# Output of a DFT surrogate for known or invented materials (not calculations)

[ML-DD-RSH-CAM] CuGeLa3Se7 (P63), V(Cu) center (remark: further charges may be stable): ε(+/0) − Ev = 0.18 eV
[ML-HSE06 hybrid DFT] amorphous Si18Te52Se30 (remark: a learned potential made the glass): estimated band gap excluding tail states = 1.71 eV
[ML-HSE06 hybrid DFT] AgAuBa4O6 (Cmcm), K(Ba) center (remark: further charges may be stable): ε(0/-) − Ev = 0.15 eV
[ML-r2SCAN+rVV10] amorphous La65Si21Hf9Al5 oxide (remark: a learned potential made the glass): Young's modulus (Y) = 84 GPa
[ML-r2SCAN+rVV10 with HSE06 band edges] GaF3 (11-20) grown on hexagonal BN (0001): Ev(GaF3) - Ev(BN) = -5.79 eV
[an ML model of a dielectric-dependent hybrid + spin-orbit coupling] β-Al0.25In0.5Ga1.25O3–β-Ga2O3 heterointerface on a (001) β-Al0.25Ga1.75O3 substrate (remark: this method failed a lab check): Ec(β-Ga2O3) - Ec(β-Al0.25In0.5Ga1.25O3) = 0.23 eV
[ML-r2SCAN meta-GGA] AuO3PbRb (Ibca): electron band mass = 0.86 m0
[ML-r2SCAN meta-GGA] Ba2LaSbO6 (P21/c), at 300 K: lattice thermal conductivity κ_pure of isotopically pure material = 1.51 W/m·K
[ML-r2SCAN meta-GGA] Ga4Ir5PtY4 (P2/m): Drude plasma frequency = 3.30 eV
[ML-r2SCAN meta-GGA] I2Nd2O8Ti3 (Pbcn): electron band mass = 6.0 m0
[ML-r2SCAN meta-GGA] GaO3Sc (Pnma): electron band mass = 1.59 m0
[ML-HSE06 hybrid DFT] Mg2N3Pa (Cmc21), N(i) center (remark: further charges may be stable): ε(+/0) − Ev = 0.95 eV
[ML-HSE06 hybrid DFT] BaO9Ta2Tl2 (Fmm2): estimated bandgap energy = 2.40 eV
[ML-HSE06, on the structure from r2SCAN+rVV10] Ge4S6Si (P2221): ion-clamped dielectric constant from the HSE06 hybrid functional = 7.16
[ML-HSE06 hybrid DFT] CuF2Ni (R-3m): estimated bandgap energy = 0.10 eV
[ML-r2SCAN+rVV10] C5H7N3S (P21/c), (012) surface: ionization potential (IP) = 5.53 eV